All results below come from a machine-learned surrogate that estimates what the named method would give; none is a calculation or measurement. Some random noise has been added.

With exchange and correlation described by ML-predicted HSE06, the Eb for neutral pair from neutral constituents (positive means attraction) for the Al-Cr pair (Al_Ti–Cr_i) in rutile titanium dioxide is 3.5 eV.
For a cobalt–zinc defect pair (Co_{i}–Zn_{i}) in zinc-blende Si0.5Ge0.5 (chemically ordered alloy), ML-predicted HSE06 gives the binding energy (positive if they attract) (between neutral defects) as 0.9 eV.
For a single As atom replacing Si sitting between the Ni$_{3}$Ge (Cu3Au type) film and the Si(001) surface (remark: an idealized interface), the ML-predicted r²SCAN energy of segregation (dopant at the optimal interface site minus dopant in the semiconductor) is -0.5 eV.
Result for Au on Zn's site next to Sb on Zn's site in ZnTe (F-43m), ML-predicted HSE06 level, complex binding energy (positive means attraction) for neutral defects: 1.84 eV.
When substitutional C adjacent to a Cr interstitial defect in diamond cubic silicon (Fd-3m, no. 227) is treated with ML-predicted HSE06, the E_b (neutral pair from neutral constituents, energy cost of separating the pair) is 0.2 eV.
Property: binding energy (neutral defects, positive means attraction); system: a nearest-neighbor V_Al–Cuᵢ pair in theta-alumina; ML-predicted HSE06 value: about 9.46 eV.
